# Predictions of a model fitted to DFT for known or invented materials (not simulated directly)

orthorhombic Hf2TiC (Cmmm, no. 65) by ML-r2SCAN => modulus of rigidity (G) 78 GPa
orthorhombic NaLaC2O6 (Pmc21, no. 26), neodymium-on-sodium substitution by an ML model of the study of a defect (r2SCAN, against HSE06's band edges) (remark: further charges may be stable) => formation energy of the defect with the Fermi level at mid-gap, under growth conditions that favour it 1.8 eV